Learned estimates of DFT results for known or invented materials:

Task: estimate the ML-r²SCAN result for NbGe2 in contact with SiGe(100).
Answer: areal energy density of the interface 1.2 J/m^2

Q: What does ML-r²SCAN give for YIr on CdSe(000-1)?
A: The areal energy density of the interface is -0.8 J/m^2.

Task: estimate the ML-r²SCAN result for V3Pd in contact with SiGe(100).
Answer: areal energy density of the interface 0.3 J/m^2

Q: What does ML-r²SCAN give for Fe3Si in contact with AlAs(001)?
A: The areal energy density of the interface is 2.2 J/m^2.

Q: What does ML-r²SCAN give for YIr in contact with AlSb(001)?
A: The areal energy density of the interface is 0.0 J/m^2.

Q: What does ML-r²SCAN give for ZrRh3 in contact with InAs(110)?
A: The areal energy density of the interface is 0.4 J/m^2.

Q: What does ML-r²SCAN give for RuZn3 in contact with InGaAs2(110)?
A: The areal energy density of the interface is 0.9 J/m^2.

Q: What does ML-r²SCAN give for SrVO3 in contact with Si(100), with Zn segregation?
A: The areal energy density of the interface is -1.1 J/m^2.

Q: What does ML-r²SCAN give for HfRh3 in contact with InGaP2(110)?
A: The areal energy density of the interface is -0.1 J/m^2.

Task: estimate the ML-r²SCAN result for ZrIr2 in contact with Ga2AsSb(001).
Answer: areal energy density of the interface 0.7 J/m^2

Q: What does ML-r²SCAN give for NbZn3 in contact with InGaAs2(001)?
A: The areal energy density of the interface is 0.8 J/m^2.

Task: estimate the ML-r²SCAN result for RhGa in contact with ZnO(0001).
Answer: areal energy density of the interface 1.5 J/m^2

Task: estimate the ML-r²SCAN result for NbPtSi in contact with ZnSe(001).
Answer: areal energy density of the interface 1.4 J/m^2

Q: What does ML-r²SCAN give for Sn on Ga2AsSb(110)?
A: The areal energy density of the interface is 0.3 J/m^2.

Q: What does ML-r²SCAN give for Rh3Se8 in contact with O-terminated diamond(100)?
A: The areal energy density of the interface is -0.7 J/m^2.

Task: estimate the ML-r²SCAN result for In in contact with Ga2AsSb(001).
Answer: areal energy density of the interface 0.3 J/m^2

Q: What does ML-r²SCAN give for Ni2Si in contact with ZnO(10-10)?
A: The areal energy density of the interface is 1.2 J/m^2.

Q: What does ML-r²SCAN give for Hf5Ga3 on β-Ga2O3(100)?
A: The areal energy density of the interface is -2.2 J/m^2.

Task: estimate the ML-r²SCAN result for ScCu2Ga in contact with BeTe(110).
Answer: areal energy density of the interface -0.1 J/m^2

Task: estimate the ML-r²SCAN result for Mo2C in contact with Ga2AsSb(110).
Answer: areal energy density of the interface 1.5 J/m^2

Q: What does ML-r²SCAN give for Nb6C5 on InP(110)?
A: The areal energy density of the interface is 1.0 J/m^2.

Task: estimate the ML-r²SCAN result for ScSn2 in contact with InGaAs2(001).
Answer: areal energy density of the interface -0.1 J/m^2

Q: What does ML-r²SCAN give for Y3Au2 in contact with β-Ga2O3(010)?
A: The areal energy density of the interface is -3.5 J/m^2.

Q: What does ML-r²SCAN give for ZrNi3 in contact with O-terminated diamond(111)?
A: The areal energy density of the interface is -4.2 J/m^2.